| Compound | Symmetry | Functional | T_vis of a 10 nm film [%] |
|---|---|---|---|
| tetragonal MgS2Sb | P4/mmm | ML-r²SCAN | 58.7 |